Rough figures, taken from calculations and perturbed at random.

Within approximate PBE0, the trap level Et − Ev (+2/+1) for a pair made of aluminum on the boron site and nitrogen on the boron site (Al_{B}–N_{B}) in h-boron nitride comes to about 1.00 eV.
We consider MoO3 on ZrNCl (remark: unreliable, as it has next to no gap), for which the approximate r²SCAN+rVV10 with HSE06 band edges ΔEc (MoO3 relative to ZrNCl) is -1.70 eV.
The entry for the Ir Σ11(332) GB with Cl substituted at both its most open and its most compressed site records the approximate r²SCAN (Ansatz, on a learned potential's structure, mesh ang: 24) GB segregation energy E_seg per defect as about -2.89 eV.
If you need the energy change on moving the impurity from bulk silicon to the interface for C replacing Ge or Si at the interface between Ge and the Si(001) substrate (1.69 x 10^14 cm^-2), approximate HSE06 gives -0.11 eV.
For a system consisting of InxGa1−xAs (x = 0.5)/InxAl1−xAs (x = 0.625), pseudomorphic on InP(001), the approximate HSE06+SOC ΔEv (In0.5Ga0.5As relative to In0.625Al0.375As) is about 0.30 eV.
